Calculated results with some random noise added

formula	space group	case	theory	remark	result
ZnTe	F-43m	interstitially diffusing Sn, q = +2, zinc-blende	approximate r2SCAN	-	kinetic barrier to long-range diffusion (in all three dimensions) 0.64 eV
monoclinic ZrO2	-	nearest-neighbour configuration of Ga at a site normally held by Zr and the N_O substitutional defect	approximate HSE06	-	binding energy evaluated at the conduction band's bottom 0.18 eV
bixbyite Y2O3	-	vacancy on the Y site beside a Ge atom occupying an Y site	approximate HSE06	Ge_Y–v_Y(-4) may not be converged	binding energy (positive if they attract) (Ge_Y(-1) + v_Y(-3) → Ge_Y–v_Y(-4)) -0.45 eV
diamond cubic Si	Fd-3m	F_i-H_i pair	approximate HSE06	at or just beyond a band edge in HSE06	ε(+2/0) measured down from the conduction band edge 1.39 eV
beta-Si3N4	-	B on Si's site next to C on Si's site	approximate HSE06	-	binding energy (positive if they attract) (B_Si(0) + C_Si(0) → B_Si–C_Si(0)) 0.33 eV
monoclinic HfO2	P21/c	W_Hf-H_i pair	approximate HSE06	-	+1/0 level relative to the VBM 3.42 eV
3C-SiC	-	B_Si substitutional defect immediately neighbouring B occupying one Si site	approximate HSE06	-	complex binding energy with E_F at the valence band's top 1.21 eV
hexagonal GeO2	-	complex of a N_O substitution and substitutional N on the O sublattice	approximate HSE06	the host may rearrange around N_O–N_O(+2)	energy of the +2/+1 transition above the valence band top 2.19 eV
wurtzite AlN	-	nearest-neighbor pair of a Zn atom occupying an Al site and S substituting for N	approximate HSE06	-	ε(+1/0) − E_V 0.18 eV
corundum (Al2O3)	-	substitutional Y on the Al sublattice beside substitutional Ti on the Al sublattice	approximate HSE06	-	position of the 0/-1 level above the VBM 5.95 eV
alpha-Ge	-	interstitial H	approximate HSE06	-	transition level above valence band (+1/-1) 0.88 eV
rhombohedral LaAlO3	-	V_La-V_O pair	approximate HSE06	-	Fermi-level-dependent binding energy at the valence band's top -0.35 eV
HfZrO4	Pc	La atom occupying a Hf site beside Ga in place of one Hf atom, an ordered alloy	approximate HSE06	the host may rearrange around Ga_Hf–La_Hf(0)	neutral complex dissociation energy 1.64 eV
α-quartz SiO2	-	Zr at a site normally held by Si with one As atom in place of a host Si atom as its nearest neighbour	approximate HSE06	the host may rearrange around As_Si–Zr_Si(-1)	complex binding energy for total charge -1 0.88 eV
zinc-blende GaAs	F-43m	Be on Ga's site next to Si on As's site	approximate HSE06	-	defect-pair binding energy for Be_Ga(-1) + Si_As(-1) + 2 h⁺ → Be_Ga–Si_As(0) 0.41 eV
BN	F-43m	Sb_int in charge state +3, zinc-blende	approximate r2SCAN	r2SCAN's barrier changed by -0.38 eV from the smaller supercell to the larger, so it may not be converged in the cell's size	hopping barrier for long-range diffusion (in all three dimensions) 5.94 eV
ZrSiO4	I41/amd	nearest-neighbour configuration of a single F atom replacing O and N on the O sublattice	approximate HSE06	the host may rearrange around F_O–N_O(-2); the host may rearrange around F_O(-1)	binding energy (positive if they attract) (F_O(-1) + N_O(-1) → F_O–N_O(-2)) -0.57 eV
InGaAs2	P-4m2	interstitial Cu, q = +1, ordered zinc-blende	approximate r2SCAN	The lowest form's or the saddle's largest moves, in the smaller cell and then in HSE06, add up to over 0.8 Å, so HSE06's value is less sure	migration barrier (within the (0 0 1) plane) 0.22 eV
beta-Ga2O3	-	Fe at a site normally held by Ga as a nearest neighbour of Zn substituting for Ga	approximate HSE06	-	location of ε(+2/+1) above the valence band edge 0.4 eV
cubic diamond (C)	-	Ge_C substitutional defect in the first coordination shell of As on the C sublattice	approximate HSE06	-	binding energy (positive if they attract) (Fermi level at the valence band's top) -1.82 eV
wurtzite ZnO	P63mc	Ag atom occupying a Zn site next to interstitial Li	approximate HSE06	-	binding energy (positive if they attract) (Ag_Zn(0) + Li_i(+1) → Ag_Zn–Li_i(+1)) 0.67 eV
cuprite Cu2O	-	Si(i)(0)	approximate r2SCAN	The search reached its limit of time before it had tried every likely hop, so a lower path is likelier than usual; The lowest form's or the saddle's largest moves, in the smaller cell and then in HSE06, add up to over 0.8 Å, so HSE06's value is less sure	migration energy (in all three dimensions) 2.58 eV
c-In2O3	-	F_O-Mg_In pair	approximate HSE06	-	equilibrium binding energy at the conduction band's bottom 0.95 eV
anatase TiO2	-	nearest-neighbor pair of an Y_Ti substitution and an aluminum atom occupying a titanium site	approximate HSE06	the host may rearrange around Y_Ti(+1)	complex binding energy for total charge 0 0.67 eV